Formula & Functional & Unrelaxed work of separation W_sep [J m⁻²] \\
\hline
CoSi2(110)–monolayer α-In2Se3 (tetrahedral In down) interface & ML-r2SCAN+rVV10 & 0.82 \\
TaSe2–monolayer MoTe2 interface & ML-r2SCAN+rVV10 & 0.34 \\